# Neural-network predictions for real and hypothetical materials

At the ML-r2SCAN+rVV10 with HSE06 band edges level, an Ir (111) contact to 1L PtS₂ (remark: this method failed a lab check) shows an E_c − E_F at the interface of 1.3 eV. At the ML-r2SCANh level, HgRb₂SiS₄ in I-4 shows an ε(0) of 10. According to ML-r2SCAN, Ga₂Co(011) in Fddd has a r²SCAN ΔE_ads(F) of -0.8 eV. According to ML-r2SCAN, GaMoTi in I4/mmm has a bulk modulus of 163 GPa. At the ML-r2SCAN+rVV10 level, Pb6Sb2AsI3 in C2/m shows a bulk modulus of 34 GPa. At the ML-r2SCAN+rVV10 level, Sn₂ZnSe₄ in C2 shows an estimated electronic band gap of 0.4 eV. At the ML-HSE06+SOC level, In0.125Al0.875P/ZnSe on GaAs0.375P0.625(001) (remark: this method failed a lab check) shows a band offset VBM(In₀.₁₂₅Al₀.₈₇₅P) − VBM(ZnSe) of -0.1 eV. According to an ML model of a dielectric-dependent hybrid+SOC, SrTiO3/La0.5Bi0.5GaO3 on SrTiO3(001) (remark: this method failed a lab check) has a band offset VBM(SrTiO₃) − VBM(La₀.₅Bi₀.₅GaO₃) of -0.4 eV. According to ML-r2SCAN, the (100) surface of Zr6Ti16Si7 in Fm-3m has an E_surf of 2.0 J/m2. At the ML-r2SCAN level, Fe₃GdPb₂Sr₂O₈ in P4/mmm shows an E_form of -2.1 eV/atom. According to ML-r2SCAN, NbIr on Si(110), with segregated Bi has an energy per unit interface area of 0.6 J/m2. At the ML-r2SCAN level, BaSrSn₄SbAu₃ in P-4m2 shows an elastic shear modulus of 17 GPa. At the ML-r2SCAN level, ordered Hf₀.₅Ti₀.₅O₂ in P2/c shows an effective mass of electrons of 3 m0. According to ML-r2SCAN+rVV10 with HSE06 band edges, Cu (111)/AlF₃ (10−10) has an E_c − E_F at the interface of 2.5 eV. At the ML model of the study of adsorption in HSE06 (starting from r2SCAN's structures) level, the (010) surface of V3SiB5 in Cmcm shows an adsorption energy E_ads of H at the HSE06 level of -0.5 eV. At the ML-r2SCAN+U and HSE06 level, Ra6Mn5O16 in Cmce shows an optical dielectric constant of 4.6.